Y2RhCu (Amm2, no. 38) | ML-DFT-r2SCAN | plasma frequency: 4.02 eV
Ca3Co7Ga2 (R-3m) | ML-DFT-r2SCAN | plasma frequency: 2.85 eV
ScPd3Al2 (R3m) | ML-DFT-r2SCAN | plasma frequency: 4.67 eV
Ca6RhGa2 (P-62m, no. 189) | ML-r2SCAN, from the Fermi surface | mean plasma frequency: 2.50 eV
Ni5GaAl2 (R-3m, no. 166) | ML-DFT-r2SCAN | plasma frequency: 5.38 eV
Ni15Si4 (I-43d, no. 220) | ML-r2SCAN, from the Fermi surface | mean plasma frequency: 2.36 eV
La2IrSi (Amm2, no. 38) | ML-DFT-r2SCAN | plasma frequency: 3.04 eV
Sc4VIr2 (R-3m, no. 166) | ML-DFT-r2SCAN | plasma frequency: 2.36 eV
Ba6Bi2ON (Fm-3m) | ML-r2SCAN+rVV10, from the Fermi surface | mean plasma frequency: 2.85 eV
Y2CoNiAl (Imm2, no. 44) | ML-DFT-r2SCAN | plasma frequency: 3.27 eV
La2GaSi2 (Immm, no. 71) | ML-DFT-r2SCAN | plasma frequency: 3.63 eV
CaYPt (Pnma, no. 62) | ML-DFT-r2SCAN | plasma frequency: 2.54 eV
Sc2Pd4Sn3P (P4mm, no. 99) | ML-DFT-r2SCAN | plasma frequency: 4.06 eV
Ba3Sr4AcCu4Ag6Pd2 (Imm2, no. 44) | ML-DFT-r2SCAN | plasma frequency: 3.03 eV
Mg3Sn2 (P4/mbm, no. 127) | ML-DFT-r2SCAN | plasma frequency: 5.47 eV
PdCu6Au (P-6m2, no. 187) | ML-DFT-r2SCAN | plasma frequency: 6.47 eV
Zr3NbCo6Si4B4 (I4mm, no. 107) | ML-DFT-r2SCAN | plasma frequency: 2.80 eV
Cu2NiGe (P-3m1, no. 164) | ML-DFT-r2SCAN | plasma frequency: 6.92 eV
ordered MgAl6.5Ga3.5Ag (P-3m1, no. 164) | ML-DFT-r2SCAN | plasma frequency: 6.45 eV
MoMgSi (P3212, no. 153) | ML-DFT-r2SCAN | plasma frequency: 1.82 eV
La12Co2Ir5 (C2/m, no. 12) | ML-DFT-r2SCAN | plasma frequency: 2.09 eV
Sr2PdAu3Sb4 (P-4m2, no. 115) | ML-r2SCAN+rVV10 | plasma frequency: 3.93 eV
Ba2ZrMnFe2C4 (I-4m2) | ML-DFT-r2SCAN | plasma frequency: 1.95 eV
Ta3C2 (R-3) | ML-DFT-r2SCAN | plasma frequency: 3.40 eV
Mg2Ni2IrPt5 (P4/mmm, no. 123) | ML-DFT-r2SCAN | plasma frequency: 4.47 eV
Os3Li5 (Cmmm, no. 65) | ML-DFT-r2SCAN | plasma frequency: 4.49 eV
Zr3Cu4Ga4 (Immm, no. 71) | ML-DFT-r2SCAN | plasma frequency: 3.26 eV
Ba3Lu2TcO9 (P-3m1, no. 164) | ML-DFT-r2SCAN | plasma frequency: 0.48 eV
NiPdSe3 (P21/m, no. 11) | ML-DFT-r2SCAN | plasma frequency: 2.59 eV
SrErPt4 (F-43m) | ML-DFT-r2SCAN | plasma frequency: 4.54 eV
ScMgNiRu (F-43m) | ML-DFT-r2SCAN | plasma frequency: 5.34 eV
Ti2Pt3 (Cmcm, no. 63) | ML-DFT-r2SCAN | plasma frequency: 3.34 eV